Properties predicted by machine learning for known or invented materials (not first-principles results).

With ML-r2SCAN, we obtain for BiLi$_{2}$B$_{2}$IO$_{9}$ [Fm-3m] a hole mass of 2.38 m_e.